The numbers that follow are not calculations or measurements: all are machine-learned estimates of what the specified method would give. Some random noise has been added.

If ML-r2SCAN+rVV10 is used for WO3(001) (monoclinic tungsten trioxide structure) covered first with 1/2 ML of Cr and then with Bi(0001) (remark: this method failed a lab check: a work of adhesion's change between two substrates), the resulting relaxed adhesion energy (work per area to split the interface, minimized over which surface keeps the impurity) is 0.42 J/m².
Method: ML-r2SCAN; property: bulk-to-interface segregation energy; structure: a single Pd interstitial at the interface of Si(001) with an overlayer of amorphous HfTiO4 (remark: an idealized interface; a learned potential made the glass); value: about -0.1 eV.
According to ML-r2SCAN, the dopant segregation energy (positive if the dopant prefers the semiconductor interior to every interface site) for NiGe on Si(111) with the Te-on-Si substitution at the interface (remark: an idealized interface) equals -1.2 eV.
Within the ML-r2SCAN approximation, the segregation energy for an extra Nb atom between lattice sites at the interface of Si(111) with an overlayer of YRh (remark: an idealized interface) takes the value -2.7 eV.
According to ML-r2SCAN, the relaxed separation work for Pb(001) bonded to anti-rutile-type Ti2N(111) with 9.3 atoms of H per square nanometre in between (remark: not checked against measurements) equals 0.3 J/m2.
Turning to the Ag-on-Si substitution next to one F atom in place of a host Si atom in SiGe, ordered as zinc blende (the real alloy is random), the ML-HSE06 binding energy (energy released when two neutral defects form a neutral pair) amounts to about 1.6 eV.
Going by ML-HSE06, the pair dissociation energy (energy needed to split the neutral pair into isolated neutral defects) for a complex of As substituting for P and the Re-on-In substitution at nearest-neighbour separation in InP (F-43m) should be 0.02 eV.
System: the nearest-neighbour pair of the P_B substitutional defect and the Fe interstitial in cubic BN; functional: ML-HSE06; pair binding strength (energy by which the neutral pair lies below its separate neutral constituents): 0.1 eV.
When the P-on-Si substitution at the interface that SiGe(001) forms with amorphous La0.9Ga0.1O1.5 (remark: an idealized interface; a learned potential made the glass) is treated with ML-r2SCAN, the bulk-to-interface segregation energy is 0.0 eV.
If you need the segregation energy (dopant energy at the best interface site minus that inside the semiconductor) for an interface between Sr (fcc) and SiGe(001) containing Se occupying one Si site (remark: an idealized interface), ML-r2SCAN gives -3.9 eV.
With exchange and correlation described by ML-r2SCAN, the relaxed separation work for an overlayer of Pd(001) on baddeleyite-type HfO2(111) with 10.3 atoms/nm² of H at the buried interface (remark: not checked against measurements) is about 0.4 J/m2.
In the ML-HSE06 description of the Ta interstitial paired with As at a site normally held by Si at nearest-neighbour distance in SiGe (remark: all defects neutral), the pair binding energy is 0.35 eV.
We report the ML-HSE06 binding energy (neutral pair relative to its separate neutral parts, positive if bound) for a complex of In at a site normally held by Ge and a single vanadium atom replacing Ge at nearest-neighbour separation in Ge as about 0.48 eV.
The value we adopt for the ML-HSE06 binding energy (cost of moving the two defects far apart, all species neutral) of W substituting for Hf paired with a vacancy on the Zr sublattice at nearest-neighbour distance in Hf0.5Zr0.5O2 in hafnia's polar orthorhombic form, with Hf and Zr in alternate (001) planes is 2.7 eV.
Based on ML-r2SCAN, the segregation energy for Ge on the Si sublattice in the interfacial region of Hf3Si2/Si(001) (remark: an idealized interface) is estimated at about -0.1 eV.
With ML-r2SCAN+rVV10, the relaxed separation work (lower of the values for leaving the impurity on the film or on the substrate) for Al(111) deposited over an amount of F equivalent to 0.54 ML on calcium hexaboride-type LaB6(111) (remark: this method has passed no lab check, and failed one on pairs that react) is 1.0 J/m².
In the case of an extra Al atom between lattice sites adjacent to Mg substituting for Si in Si, the binding energy (cost of moving the two defects far apart, all species neutral) from ML-HSE06 is 2.5 eV.
